* In0.4375Al0.4375Ga0.125As/In0.1875Al0.8125As0.4375P0.5625 on InP(001): ML-HSE06 + spin-orbit coupling (remark: this method failed a lab check) ΔE_v (first layer relative to the second layer) 0.22 eV
* cubic HoTl (110) on top of B1 KI (110): ML-r²SCAN+rVV10 (remark: this method failed a lab check) work of separation 0.44 J m⁻²
* Pt₃Ni₂ [Immm, no. 71]: ML-r2SCAN estimated electronic band gap 0.00 eV
* PaKRb₂Se₄ [P2/m, no. 10]: ML-r²SCAN and r²SCAN+rVV10 ion-clamped dielectric constant 4.68
* Pt5Ga3 on CdS(0001): ML-r²SCAN with HSE06 band edges (remark: this method failed a lab check) E_c − E_F at the interface 0.43 eV
* hexagonal NbN (101̄0) contact to tetragonal SnO₂ (110): ML-r²SCAN+rVV10 with HSE06 band edges (remark: this method failed a lab check) E_c − E_F at the interface -0.05 eV
* tetragonal Th₂N₂Te (101) on top of fcc Cu (110), fit 2: ML-r²SCAN+rVV10 (remark: this method failed a lab check) work of separation 1.67 J m⁻²
* InNb₁₄Ta [P4/mmm, no. 123]: ML-r2SCAN K_0 173 GPa